At the ML-r2SCAN+rVV10 level, Si$_{0.66}$La$_{0.34}$O$_{0.803}$N$_{0.684}$ glass (remark: a learned potential made the glass) shows a formation energy of -2.4 eV per atom.

At the ML-r2SCAN+rVV10 level, Si$_{58}$Se$_{27}$S$_{15}$ glass (remark: a learned potential made the glass) shows a formation energy of -0.2 eV per atom.

According to ML-r2SCAN meta-GGA, non-crystalline Co$_{51}$Hf$_{19}$Si$_{30}$ (remark: a learned potential made the glass) has a formation energy of -0.4 eV per atom.

According to ML-r2SCAN+rVV10, 40.3Ga$_2$O$_3$-27.7Sc$_2$O$_3$-31.9GeO$_2$ glass (mol%) (remark: a learned potential made the glass) has a formation energy of -2.5 eV per atom.

At the ML-r2SCAN meta-GGA level, amorphous Ni79Ta18P3 (remark: a learned potential made the glass) shows a formation energy of -0.1 eV per atom.

According to ML-r2SCAN+rVV10, 61.3Ga$_2$O$_3$-38.7SiO$_2$ glass (mol%) (remark: a learned potential made the glass) has a formation energy of -2.2 eV per atom.

At the ML-r2SCAN+rVV10 level, 71.9SiO$_2$-15.6ZrO$_2$-4.2B$_2$O$_3$-8.3CaO glass (mol%) (remark: a learned potential made the glass) shows a formation energy of -3.1 eV per atom.

According to ML-r2SCAN+rVV10, 48ZnO-20GeO$_2$-16SnO$_2$-16HfO$_2$ glass (mol%) (remark: a learned potential made the glass) has a formation energy of -2.1 eV per atom.

According to ML-r2SCAN+rVV10, amorphous Zn77In23 oxide (remark: a learned potential made the glass) has a formation energy of -1.6 eV per atom.

According to ML-r2SCAN+rVV10, 58ZrO$_2$-21MgO-21HfO$_2$ glass (mol%) (remark: a learned potential made the glass) has a formation energy of -3.6 eV per atom.

At the ML-r2SCAN+rVV10 level, Ge$_{16}$Sb$_8$Te$_{76}$ glass (remark: a learned potential made the glass) shows a formation energy of 0.1 eV per atom.

At the ML-r2SCAN+rVV10 level, 63Nb$_2$O$_5$-37La$_2$O$_3$ glass (mol%) (remark: a learned potential made the glass) shows a formation energy of -3.2 eV per atom.

According to ML-r2SCAN+rVV10, In$_{17}$Sb$_{28}$Se$_{23}$Ta$_{32}$ glass (remark: a learned potential made the glass) has a formation energy of -0.2 eV per atom.

At the ML-r2SCAN+rVV10 level, 35.5La$_2$O$_3$-33.6Al$_2$O$_3$-12.7B$_2$O$_3$-18.2ZrO$_2$ glass (mol%) (remark: a learned potential made the glass) shows a formation energy of -3.4 eV per atom.

At the ML-r2SCAN+rVV10 level, Al$_{0.97}$Sr$_{0.03}$O$_{0.904}$N$_{0.387}$ glass (remark: a learned potential made the glass) shows a formation energy of -2.6 eV per atom.

According to ML-r2SCAN+rVV10, 65.6ZrO$_2$-28.6TeO$_2$-5.8Ta$_2$O$_5$ glass (mol%) (remark: a learned potential made the glass) has a formation energy of -2.9 eV per atom.

At the ML-r2SCAN+rVV10 level, 57ZrO$_2$-21.2Nb$_2$O$_5$-21.8SiO$_2$ glass (mol%) (remark: a learned potential made the glass) shows a formation energy of -3.2 eV per atom.

At the ML-r2SCAN+rVV10 level, Ge$_{32}$Sb$_{25}$S$_{43}$ glass (remark: a learned potential made the glass) shows a formation energy of -0.1 eV per atom.

According to ML-r2SCAN+rVV10, 43In$_2$O$_3$-32.5Ga$_2$O$_3$-24.6HfO$_2$ glass (mol%) (remark: a learned potential made the glass) has a formation energy of -2.2 eV per atom.

At the ML-r2SCAN+rVV10 level, amorphous Ge24Sb45Se20S11 (remark: a learned potential made the glass) shows a formation energy of 0.0 eV per atom.

At the ML-r2SCAN meta-GGA level, non-crystalline Cu$_{25}$Co$_{57}$Ta$_{18}$ (remark: a learned potential made the glass) shows a formation energy of 0.1 eV per atom.

At the ML-r2SCAN+rVV10 level, amorphous Al53Hf34Si13 oxide (remark: a learned potential made the glass) shows a formation energy of -3.4 eV per atom.

At the ML-r2SCAN meta-GGA level, amorphous W45B26Zr18Sc11 (remark: a learned potential made the glass) shows a formation energy of 0.0 eV per atom.

According to ML-r2SCAN+rVV10, 30.5Sc$_2$O$_3$-47.3SiO$_2$-22.1La$_2$O$_3$ glass (mol%) (remark: a learned potential made the glass) has a formation energy of -3.6 eV per atom.